# Learned estimates of DFT results for materials that may not exist (not calculations)

compound  space group  system  theory  remark  formation energy with the Fermi level at midgap [eV]
tetragonal CuAl3As2Se2  P-4m2  Mg_Cu defect, in the growth that favours it most  ML-r2SCAN with HSE06 band edges  further charges may be stable  0.62